Approximate values from a learned model (not first-principles results)

[ML-DFT (r2SCAN)] monoclinic LuO4Ti in P2_1/c: high-frequency dielectric constant ε∞ = 5.18
[ML-hybrid DFT (HSE06)] trigonal lutetium oxysulfide (Lu2O2S) in P-3m1: high-frequency dielectric constant ε∞ = 4.61
[ML-DFT (r2SCAN)] monoclinic sodium orthovanadate (Na3VO4) in C2/c: high-frequency dielectric constant ε∞ = 2.72
[ML-r2SCAN+U and HSE06] CoAl3O6 in R32: high-frequency dielectric constant ε∞ = 3.80
[ML-DFT (r2SCAN)] triclinic Bi2HfO2STe2 in P1: r2SCAN high-frequency relative permittivity = 12.4
[ML-r2SCAN and r2SCAN+rVV10] monoclinic C18H12N6O4Nb in C2: high-frequency dielectric constant ε∞ = 3.30
[ML-DFT (r2SCAN)] monoclinic InKP2S7 in C2: high-frequency dielectric constant ε∞ = 4.64
[ML-r2SCAN and r2SCAN+rVV10] tetragonal KNiPSe4 in P4_2/mnm: high-frequency dielectric constant ε∞ = 4.98